To the reader: each result here is what a machine-learned model estimates the named functional would give, not a calculation or measurement. Some random noise has been added.

We consider interstitial Hf at the buried interface of Ti2Ga3-covered Si(111) (remark: an idealized interface), for which the ML-estimated r2SCAN segregation energy (final minus initial energy as the dopant leaves the semiconductor interior for the best interface site) is -2.5 eV.
With exchange and correlation described by ML-estimated r2SCAN, the dopant segregation energy for Mn at an interstitial site where In meets Ge(111) (remark: an idealized interface) is -2.13 eV.
The interface segregation energy (referenced to the dopant inside the semiconductor, negative if the best interface site attracts it) that ML-estimated r2SCAN assigns to one N atom in an interstitial position at the W (bcc)/Si(111) interface (remark: an idealized interface) is about -2.31 eV.
What does ML-estimated r2SCAN give for the bulk-to-interface transfer energy (dopant energy at the best interface site minus that in the semiconductor) of the W/Si(110) interface with an extra O atom between lattice sites (remark: an idealized interface)? about -0.8 eV.
Entry for an interface between amorphous Y0.8Ta0.2O1.7 and SiGe3(001) containing S on the Si sublattice (remark: an idealized interface; a learned potential made the glass): ML-estimated r2SCAN interface segregation energy = -2.1 eV.
